# Neural-network predictions for real and hypothetical materials

We ran ML-r2SCAN+rVV10 on C2/m TaTe2(20-1) on Pm-3m BaSnO3(100) (remark: this method failed a lab check) and found that its work of separation is 0.5 J/m².
We ran ML-r2SCAN+rVV10 on TaO2(100) grown on LaTe(100) (remark: this method failed a lab check) and found that its work of separation is 1.3 J/m².
When R32 Ni3S2(10-11) on Fm-3m YP(100) is calculated with ML-r2SCAN+rVV10 (remark: this method failed a lab check), the work of separation is 1.3 J/m².
We ran ML-r2SCAN+rVV10 on TaNi3(100) grown on SrSe(100) (remark: this method failed a lab check) and found that its work of separation is 1.3 J/m².
When PtGe(101) grown on Cu2GeSe3(010) is calculated with ML-r2SCAN+rVV10 (remark: this method failed a lab check), the work of separation is 1.3 J/m².
We ran ML-r2SCAN+rVV10 on TiSi(210) grown on B(01-12) (remark: this method failed a lab check) and found that its work of separation is 3.0 J/m².
We ran ML-r2SCAN+rVV10 on CsCl(110) grown on BeSe(110) (remark: this method failed a lab check) and found that its work of separation is 0.2 J/m².
When R-3m Ti5Al2C3(0001) on C2/m TaAs2(20-1) is calculated with ML-r2SCAN+rVV10 (remark: this method failed a lab check), the work of separation is 4.0 J/m².
We ran ML-r2SCAN+rVV10 on CoAsS(010) grown on Ge(110), lattice match 3 (remark: this method failed a lab check) and found that its work of separation is 1.4 J/m².
We ran ML-r2SCAN+rVV10 on ScSe(100) grown on CaF2(110) (remark: this method failed a lab check) and found that its work of separation is 0.6 J/m².
We ran ML-r2SCAN+rVV10 on P63/mmc Lu(10-11) on Pnnm RuSb2(010), fit 3 (remark: this method failed a lab check) and found that its work of separation is 2.8 J/m².
When HfIr3(110) grown on ScSe(100) is calculated with ML-r2SCAN+rVV10 (remark: this method failed a lab check), the work of separation is 3.3 J/m².
We ran ML-r2SCAN+rVV10 on BaTe(100) grown on MoSe2(0001), lattice match 2 (remark: this method failed a lab check) and found that its work of separation is 0.3 J/m².
When Au2O3(110) grown on BiInO3(010) is calculated with ML-r2SCAN+rVV10 (remark: this method failed a lab check), the work of separation is 2.1 J/m².
When WS2(0001) grown on AlNbO4(001) is calculated with ML-r2SCAN+rVV10 (remark: this method failed a lab check), the work of separation is 0.3 J/m².
When AlN(10-10) grown on tetragonal ZrO2(101) is calculated with ML-r2SCAN+rVV10 (remark: this method failed a lab check), the work of separation is 2.1 J/m².